# ML estimates for possibly hypothetical materials (not first-principles results)

When tetragonal KZn2V4Si8O24 (I-4m2) is calculated with ML-r2SCAN meta-GGA, the predicted Eg is 0.00 eV.